| formula | functional | remark | ΔE_c (Ba0.7Zr0.3O1.3 relative to GaN) [eV] |
|---|---|---|---|
| a-Ba0.7Zr0.3O1.3 deposited on GaN | ML-r2SCAN with hybrid band edges | a learned potential made the glass; this method failed a lab check | 1.37 |